Rough figures, taken from calculations and perturbed at random.

Result for Pt migration by the vacancy mechanism in Ru (P63/mmc, hcp, on Ru's site, paired with a vacancy of Ru), approximate r2SCAN level, Arrhenius activation energy for diffusion: 5.4 eV.
The Arrhenius activation energy for diffusion that approximate r2SCAN assigns to vacancy-mediated Zn diffusion on the Ni sublattice in fcc Ni is about 2.4 eV.
Approximate r2SCAN puts the Arrhenius activation energy for diffusion for vacancy-mediated Al diffusion on the Pt sublattice in fcc Pt at about 1.3 eV.
With exchange and correlation described by approximate r2SCAN, the Arrhenius activation energy for diffusion for vacancy-mediated Si diffusion on the Nb sublattice in bcc Nb is about 2.94 eV.
